Surrogate-model predictions for known or invented materials (not calculations).

ML-r2SCAN run on GeHf9Pd10Sc3 [No. 157] finished: mean interband ε2 from 800 to 2500 nm = 44
ML-r2SCAN run on La2Au3CuGa4 intermetallic [No. 115] finished: mean interband ε2 from 800 to 2500 nm = 32
ML-r2SCAN run on lanthanum zirconium cadmium phosphide LaZr3Cd4P4 [No. 194] finished: mean interband ε2 from 800 to 2500 nm = 30
ML-r2SCAN run on SrMgAg2In [Imm2] finished: mean interband ε2 from 800 to 2500 nm = 34